ML estimates (not first-principles results).

Within ML-r2SCAN, CaAu(010) surface [Cmcm] is found to have a direction-averaged surface stress (tensile positive) of 0.68 N/m.

Within ML-r2SCAN+rVV10, O12H12CdI2N6(101) surface [P-1] is found to have a direction-averaged surface stress (tensile positive) of 0.15 N/m.

Within ML-r2SCAN, BaCaSi(100) surface [Pnma] is found to have a direction-averaged surface stress (tensile positive) of 1.00 N/m.

TiCoGe(001) surface [Pnma] was studied in ML-r2SCAN, where its direction-averaged surface stress (tensile positive) equals 1.85 N/m.

Within ML-r2SCAN, Ba8Ca7MgSi24(301) surface [Pnn2] is found to have a direction-averaged surface stress (tensile positive) of 0.50 N/m.

Within ML-r2SCAN, the (100) surface of K2Li2GeO4 [P-1] is found to have a direction-averaged surface stress (tensile positive) of 0.34 N/m.

Ca2Pt3Si(10-12) surface [P63/mmc] was studied in ML-r2SCAN, where its direction-averaged surface stress (tensile positive) equals 1.81 N/m.

MgTlFeF6(11-20) surface [P312] was studied in ML-r2SCAN, where its direction-averaged surface stress (tensile positive) equals 0.16 N/m.

Cs2SCl6(110) surface [Fm-3m] was studied in ML-r2SCAN+rVV10, where its direction-averaged surface stress (tensile positive) equals 0.01 N/m.

ThSnS(001) surface [P4/nmm] was studied in ML-r2SCAN+rVV10, where its direction-averaged surface stress (tensile positive) equals 2.11 N/m.

Within ML-r2SCAN, Ag2NiAl3(10-14) surface [R-3m] is found to have a direction-averaged surface stress (tensile positive) of 2.33 N/m.

Within ML-r2SCAN, AlGaAg2S4(010) surface [Fddd] is found to have a direction-averaged surface stress (tensile positive) of 0.38 N/m.

Within ML-r2SCAN, the (103) surface of ZrZn2Al5 [I4/mmm] is found to have a direction-averaged surface stress (tensile positive) of 2.46 N/m.

Within ML-r2SCAN, ScZr4Zn5(110) surface [P4/mmm] is found to have a direction-averaged surface stress (tensile positive) of 1.89 N/m.

Bi2OSe2(101) surface [P4/nmm] was studied in ML-r2SCAN+rVV10, where its direction-averaged surface stress (tensile positive) equals 0.51 N/m.

Ca7Hf(BO3)6(10-14) surface [R-3] was studied in ML-r2SCAN, where its direction-averaged surface stress (tensile positive) equals 0.26 N/m.

Ga4AlSi3(001) surface [P4/mmm] was studied in ML-r2SCAN, where its direction-averaged surface stress (tensile positive) equals 1.09 N/m.

Within ML-r2SCAN, NdAg3As(113) surface [Cmme] is found to have a direction-averaged surface stress (tensile positive) of 0.95 N/m.

Within ML-r2SCAN+U, the (010) surface of BaSn2HgF8 [Cm] is found to have a direction-averaged surface stress (tensile positive) of 0.25 N/m.

Within ML-r2SCAN, the (100) surface of Mg2ZnO3 [Pnma] is found to have a direction-averaged surface stress (tensile positive) of 1.92 N/m.

Within ML-r2SCAN, NaLi3O2(100) surface [Ia-3] is found to have a direction-averaged surface stress (tensile positive) of 0.30 N/m.

Within ML-r2SCAN+rVV10, the (001) surface of Bi2GeSe4 [Pnma] is found to have a direction-averaged surface stress (tensile positive) of 0.11 N/m.

CaNiBa(100) surface [Pnma] was studied in ML-r2SCAN, where its direction-averaged surface stress (tensile positive) equals 0.54 N/m.

Within ML-r2SCAN, YCo2Ge2(103) surface [P4/nmm] is found to have a direction-averaged surface stress (tensile positive) of 1.10 N/m.

Within ML-r2SCAN, the (101) surface of BaNb2Ge2 [P4/nmm] is found to have a direction-averaged surface stress (tensile positive) of 0.96 N/m.

HgAl4(0001) surface [P-3] was studied in ML-r2SCAN, where its direction-averaged surface stress (tensile positive) equals 1.14 N/m.

CaAl2Ge2(101) surface [I4/mmm] was studied in ML-r2SCAN, where its direction-averaged surface stress (tensile positive) equals 0.58 N/m.

Within ML-r2SCAN+rVV10, GeAs2Se3S2(110) surface [Fmmm] is found to have a direction-averaged surface stress (tensile positive) of 0.09 N/m.

Within ML-r2SCAN, La7Cu3(21-30) surface [P63mc] is found to have a direction-averaged surface stress (tensile positive) of 0.58 N/m.

AgMoC(100) surface [P4/nmm] was studied in ML-r2SCAN, where its direction-averaged surface stress (tensile positive) equals 0.90 N/m.

Within ML-r2SCAN, Sr2NiGe2(131) surface [C2/m] is found to have a direction-averaged surface stress (tensile positive) of 0.60 N/m.

Within ML-r2SCAN, Sc4PtSe2(011) surface [Cmcm] is found to have a direction-averaged surface stress (tensile positive) of 0.79 N/m.